Estimates for ideal, clean interfaces

P6/mmm HfB2(11-20) on Fm-3m Ni(100) by ML-predicted r2SCAN+rVV10 -> ideal work of separation 4.24 J/m^2
antifluorite sodium oxide (110)/orthorhombic silver metagermanate (001) interface by ML-predicted r2SCAN+rVV10 -> ideal work of separation 1.47 J/m^2
CuZn(110) on Li2CO3(001) (zabuyelite structure) by ML-predicted r2SCAN+rVV10 (remark: this method failed a lab check: a work of adhesion's change between two substrates) -> ideal work of separation 0.39 J/m^2
R-3m Bi(01-12) on Im-3m V(110) by ML-predicted r2SCAN+rVV10 -> ideal work of separation 2.66 J/m^2
orthorhombic YGe (001)/hexagonal zinc oxide (11-20) interface by ML-predicted r2SCAN+rVV10 (remark: this method failed a lab check: work of separation) -> ideal work of separation 1.91 J/m^2
Fm-3m Li2S(110) on P4/nmm LaCuOSe(100) by ML-predicted r2SCAN+rVV10 -> ideal work of separation 0.64 J/m^2
Cu3Au(111) on YVO4(110) (zircon structure) by ML-predicted r2SCAN+rVV10 (remark: this method failed a lab check: a work of adhesion's change between two substrates) -> ideal work of separation 0.68 J/m^2
trigonal silver subfluoride (01-11)/cubic barium zirconate (110) interface by ML-predicted r2SCAN+rVV10 (remark: this method failed a lab check: work of separation) -> ideal work of separation 1.5 J/m^2
beryllium (0001) on top of V-ended cubic perovskite-type SrVO3 (001) by ML-predicted r2SCAN+rVV10 (remark: this method has passed no lab check, and failed one on pairs that react) -> ideal work of separation 1.62 J/m^2
cubic germanium telluride (111)/cubic strontium oxide (100) interface by ML-predicted r2SCAN+rVV10 -> ideal work of separation 0.67 J/m^2
delafossite PtCoO2 (01-12)/delafossite cuprous chromite (01-12) interface by ML-predicted r2SCAN+rVV10 (remark: this method failed a lab check: work of separation) -> ideal work of separation 2.81 J/m^2
fluorite calcium fluoride (111)/cubic tin telluride (111) interface by ML-predicted r2SCAN+rVV10 -> ideal work of separation 0.2 J/m^2
orthorhombic indium(I) bromide (010)/orthorhombic Te2SO7 (010) interface by ML-predicted r2SCAN+rVV10 -> ideal work of separation 0.19 J/m^2
P4/nmm ZrSiSe(001) on P-43m Cu3TaSe4(100) by ML-predicted r2SCAN+rVV10 (remark: this method failed a lab check: work of separation) -> ideal work of separation 0.47 J/m^2
hexagonal Ti2GaC (0001)/tetragonal Ir3Si (101) interface by ML-predicted r2SCAN+rVV10 -> ideal work of separation 6.21 J/m^2
cadmium (0001) on top of B-ended aluminium diboride-type tantalum diboride (0001) by ML-predicted r2SCAN+rVV10 (remark: this method has passed no lab check, and failed one on pairs that react) -> ideal work of separation 1.49 J/m^2
orthorhombic platinum silicide (100)/hexagonal PtSn (10-11) interface by ML-predicted r2SCAN+rVV10 -> ideal work of separation 2.6 J/m^2
cubic gallium phosphide (110)/tetragonal copper gallium sulfide (101) interface by ML-predicted r2SCAN+rVV10 -> ideal work of separation 0.76 J/m^2
hexagonal aluminum diboride (10-11)/tetragonal scandium vanadate (100) interface by ML-predicted r2SCAN+rVV10 (remark: this method failed a lab check: work of separation) -> ideal work of separation 0.85 J/m^2
bcc tungsten (100)/rock-salt lanthanum bismuthide (100) interface by ML-predicted r2SCAN+rVV10 -> ideal work of separation 2.25 J/m^2
cubic YPo (100)/tetragonal Mo5Ge3 (100) interface by ML-predicted r2SCAN+rVV10 -> ideal work of separation 1.8 J/m^2
Fd-3m LaMg2(100) on R-3 NiTiO3(0001) by ML-predicted r2SCAN+rVV10 (remark: this method failed a lab check: work of separation) -> ideal work of separation 2.48 J/m^2
rhombohedral strontium nitride bromide (0001)/monoclinic hexaindium heptasulfide (101) interface by ML-predicted r2SCAN+rVV10 -> ideal work of separation 0.54 J/m^2
C49 zirconium disilicide (001)/trigonal SrZn2P2 (0001) interface by ML-predicted r2SCAN+rVV10 (remark: this method failed a lab check: work of separation) -> ideal work of separation 1.24 J/m^2